Q: What does ML-r2SCAN+U and HSE06 give for monoclinic Ni2VO3(PaO4) (Cm)?
A: The longitudinal piezoelectric g constant maximised over direction is 63 mV m/N.

Q: What does ML-DFT-r2SCAN give for orthorhombic CdZnS2 (Pmn2_1)?
A: The longitudinal piezoelectric g constant maximised over direction is 58 mV m/N.